Li2TlAlTe4 in I-4 | ML-HSE06 hybrid DFT | estimated fundamental gap including spin–orbit effects 1.49 eV
NaSr3IrO6 in R-3c, rhombohedral | ML-r2SCAN meta-GGA | estimated fundamental gap including spin–orbit effects 0.17 eV